According to ML-DFT-r2SCAN, Ba2SrO3 [P-3m1] has an incompressibility of 80 GPa.

According to ML-DFT-r2SCAN, Mn4Fe2SnB [Fm-3m] has an incompressibility of 109 GPa.

According to ML-r2SCAN+U+rVV10, CdCo2I6 [P-31m] has an incompressibility of 21.4 GPa.

At the ML-DFT-r2SCAN level, BaNiC2 [Pmc2_1] shows an incompressibility of 88 GPa.

According to ML-r2SCAN+U, TlPuF4 [P4/mmm] has an incompressibility of 67 GPa.

At the ML-DFT-r2SCAN level, Hf12Ir5Hg [Immm] shows an incompressibility of 153 GPa.

At the ML-DFT-r2SCAN level, Li2Sc4GaGeP2Ru3 [P-1] shows an incompressibility of 122 GPa.

At the ML-r2SCAN+rVV10 level, BaAg3Ga2 [P6/mmm] shows an incompressibility of 66 GPa.

According to ML-DFT-r2SCAN, LaCo3Ag10O19 [R3m] has an incompressibility of 141 GPa.

At the ML-DFT-r2SCAN level, Ac3Zn8Au [R3m] shows an incompressibility of 61 GPa.

At the ML-DFT-r2SCAN level, Ca3LaMg8 [R3m] shows an incompressibility of 33.3 GPa.

At the ML-DFT-r2SCAN level, Ca2Be2TiO6 [R-3m] shows an incompressibility of 150 GPa.